A fitted model's guesses for materials that may not exist.

YPtNbO₆ (space group Pna2₁, #33); ML-DFT (r2SCAN); non-SOC r2SCAN band gap: 1.68 eV
Ra₂MgBr₆ (space group I4/mmm, #139); ML-DFT (r2SCAN); non-SOC r2SCAN band gap: 4.53 eV
Ca₃Te₂O (space group P3̄m1, #164); ML-DFT (r2SCAN); non-SOC r2SCAN band gap: 1.83 eV
K₂RbScBi₂ (space group Ibam, #72); ML-DFT (r2SCAN); non-SOC r2SCAN band gap: 1.13 eV